Machine-learning estimates, not calculations

At the estimated DFT (r2SCAN) level, Co migration by the interstitial mechanism in CaF2 (Fm-3m) (fluorite-type, charge +3) shows a migration barrier of 2.19 eV.

According to surrogate DFT (r2SCAN), interstitial nitrogen (N$_\text{i}$) diffusion in bixbyite Sc$_2$O$_3$ (Ia$\bar{3}$, No. 206) (charge state -1) has a migration barrier of 1.51 eV.

According to ML-DFT (r2SCAN), interstitial germanium (Ge$_\text{i}$) diffusion in bixbyite In$_2$O$_3$ (Ia$\bar{3}$, No. 206) (charge state +4) has a migration barrier of 1.48 eV.

At the estimated hybrid DFT (HSE06) level, P migration by the interstitial mechanism in Y2O3 (Ia-3) (bixbyite, charge +5) shows a migration barrier of 2.81 eV.

According to surrogate DFT (r2SCAN), interstitial hafnium (Hf$_\text{i}$) diffusion in zinc-blende ZnTe (F$\bar{4}$3m, No. 216) (charge state 0) has a migration barrier of 1.38 eV.

According to ML-estimated hybrid DFT (HSE06), interstitial hafnium (Hf$_\text{i}$) diffusion in rhombohedral LiTaO$_3$ (R3c, No. 161) (charge state +4) has a migration barrier of 3.61 eV.

At the ML-estimated hybrid DFT (HSE06) level, interstitial oxygen (O$_\text{i}$) diffusion in bulk 2H-MoS$_2$ (P6$_3$/mmc, No. 194) (charge state 0) shows a migration barrier of 1.52 eV.

At the surrogate DFT (r2SCAN) level, interstitial arsenic (As$_\text{i}$) diffusion in β-Si$_3$N$_4$ (P6$_3$/m, No. 176) (charge state +3) shows a migration barrier of 0.36 eV.

According to estimated hybrid DFT (HSE06), diffusion of the Cl$_\text{N}$-V$_\text{N}$ complex in zinc-blende BN (F$\bar{4}$3m, No. 216) (charge state -1) has a migration barrier of 7.34 eV.

At the ML-DFT (r2SCAN) level, diffusion of the S$_\text{Au}$-V$_\text{Au}$ complex in fcc Au (Fm$\bar{3}$m, No. 225) shows a migration barrier of 0.29 eV.

According to surrogate hybrid DFT (HSE06), interstitial bromine (Br$_\text{i}$) diffusion in wurtzite GaN (P6$_3$mc, No. 186) (charge state +3) has a migration barrier of 1.49 eV.

At the estimated DFT (r2SCAN) level, interstitial oxygen (O$_\text{i}$) diffusion in 3C-SiC (F$\bar{4}$3m, No. 216) (charge state -2) shows a migration barrier of 2.89 eV.